Rough figures, taken from calculations and perturbed at random

β-Ga2O3 in C2/m, S on the O site beside Ge at a Ga site by approximate HSE06 (remark: Ge_Ga–S_O(+5) may not be converged; the host may rearrange around Ge_Ga–S_O(+5)) → ε(+5/+3) − E_V 0.94 eV